Machine-learning estimates for real and hypothetical materials

## Y2V2Ga5Ge5 [P4/mmm]
ML-r2SCAN results
mean interband ε2 from 800 to 2500 nm: 39.7

## Mg2Ga3Sc [C2/c]
ML-r2SCAN results
mean interband ε2 from 800 to 2500 nm: 54.3

## SiZn6Al [P4/mmm]
ML-r2SCAN results
mean interband ε2 from 800 to 2500 nm: 59.6

## Sr2PtAu [P21/m]
ML-r2SCAN results
mean interband ε2 from 800 to 2500 nm: 9.1

## La3AgGa2 [P4/mmm]
ML-r2SCAN results
mean interband ε2 from 800 to 2500 nm: 40.6

## LiTbSb2 [P4/nmm]
ML-r²SCAN+rVV10 results
mean interband ε2 from 800 to 2500 nm: 12.7

## Sr5Y2Mg4Zn6Pt [R-3m]
ML-r2SCAN results
mean interband ε2 from 800 to 2500 nm: 39.6

## SiRh2Ir [R-3m]
ML-r2SCAN results
mean interband ε2 from 800 to 2500 nm: 44.1

## Co2SiNi4Ir2Ru [P1]
ML-r2SCAN results
mean interband ε2 from 800 to 2500 nm: 63.7

## Y3CoGa3Ge2 [P-62m]
ML-r2SCAN results
mean interband ε2 from 800 to 2500 nm: 16.0

## Ni5SiGa6 [Cmmm]
ML-r2SCAN results
mean interband ε2 from 800 to 2500 nm: 23.8

## Sc2Al13In12Ga3Rh8 [P-6m2]
ML-r2SCAN results
mean interband ε2 from 800 to 2500 nm: 46.3

## Sr2RhTiO6 [Fm-3m]
ML-r2SCAN results
mean interband ε2 from 800 to 2500 nm: 0.1

## Y2Mn2CuNi6Ge2 [P3m1]
ML-r2SCAN results
mean interband ε2 from 800 to 2500 nm: 39.0

## CaIrCu11 [C2/m]
ML-r2SCAN results
mean interband ε2 from 800 to 2500 nm: 48.9

## Ga6LiNi5 [C2/m]
ML-r2SCAN results
mean interband ε2 from 800 to 2500 nm: 23.0

## Hf2NbBi2 [R-3m]
ML-r²SCAN+rVV10 results
mean interband ε2 from 800 to 2500 nm: 24.1

## BaMg15ZnIn3Sn12 [Cmcm]
ML-r2SCAN results
mean interband ε2 from 800 to 2500 nm: 49.8

## Mg2Ni2ZnSi [Ibam]
ML-r2SCAN results
mean interband ε2 from 800 to 2500 nm: 39.5

## Y2TiZn13Ga3 [Cmce]
ML-r2SCAN results
mean interband ε2 from 800 to 2500 nm: 51.0

## ordered Hf0.5Ti2.5Ru2 [P4/mmm]
ML-r2SCAN results
mean interband ε2 from 800 to 2500 nm: 32.5

## Zr2V5B4 [Fmmm]
ML-r2SCAN results
mean interband ε2 from 800 to 2500 nm: 38.4

## Sr2GaCoRu [C2/c]
ML-r2SCAN results
mean interband ε2 from 800 to 2500 nm: 23.6

## ThMg4ZrZn6Ag4 [Ima2]
ML-r2SCAN results
mean interband ε2 from 800 to 2500 nm: 57.2

## La9Y2Sc2Ge5 [Cm]
ML-r2SCAN results
mean interband ε2 from 800 to 2500 nm: 36.2

## TlMnUS3 [Cmcm]
ML-r²SCAN+rVV10 results
mean interband ε2 from 800 to 2500 nm: 3.1

## Ca2Ir17 [R-3m]
ML-r2SCAN results
mean interband ε2 from 800 to 2500 nm: 75.4

## Hf6NS [R32]
ML-r2SCAN results
mean interband ε2 from 800 to 2500 nm: 32.4

## AlFe2Zn [P4/mmm]
ML-r2SCAN results
mean interband ε2 from 800 to 2500 nm: 34.6

## Ca4Al3Ga3Ir4 [Cm]
ML-r2SCAN results
mean interband ε2 from 800 to 2500 nm: 32.8

## LaMgAl2Ca2 [P-3m1]
ML-r2SCAN results
mean interband ε2 from 800 to 2500 nm: 29.5

## PuPS [Pnma]
ML-r2SCAN results
mean interband ε2 from 800 to 2500 nm: 12.6